ML estimates

[ML-r²SCAN+rVV10] H14C18Br3N21 in No. 2: average electron effective mass = 12.0 m_0
[ML-r²SCAN+rVV10 with HSE06 band edges] GaGeTe(0001) (R-3m) covered by Ar(100) (Fm-3m), coincidence cell 2: E_v(Ar) - E_v(GaGeTe) = -6.28 eV
[ML-r²SCAN] CsAlUO2(PO4)2 in No. 2 (remark: without LO-TO splitting): highest phonon wavenumber at q = 0 (without LO–TO splitting) = 1197 cm-1
[ML-r²SCAN] ZnHgNF7 in No. 156: high-frequency dielectric constant ε_∞ = 2.50
[ML-r²SCAN] amorphous Y56W17Si27 alloy (remark: a learned potential made the glass): formation energy E_f = -0.21 eV/atom
[ML-r²SCAN+rVV10] strontium orthotitanate(100) surface in No. 62: valence band maximum below the vacuum level = 4.56 eV
[ML-r²SCAN+rVV10 with HSE06 band edges] Ca5BaTe6 in C2/m, Sr on Ba's site, in the growth that favours it most (remark: further charges may be stable): defect formation enthalpy with the Fermi energy at midgap = -0.12 eV
[ML-r²SCAN] MgSrCu2Ge2 in P-3m1: plasma energy ħω_p = 5.08 eV